Machine-learning estimates, not calculations

When Sc2C (01-11)/Tb (0001) is calculated with ML-predicted r²SCAN+rVV10, the separation work is 2.2 J/m².

When MoB2 (10-14)/Zn (0001) is calculated with ML-predicted r²SCAN+rVV10, the separation work is 2.1 J/m².

We ran ML-predicted r²SCAN+rVV10 on MoSi2 (001)/ErSb (100) and found that its separation work is 1.6 J/m².

We ran ML-predicted r²SCAN+rVV10 on Fd-3m Ti2C(100) on Fd-3m CoCr2O4(100) (remark: this method failed a lab check: work of separation) and found that its separation work is 3.9 J/m².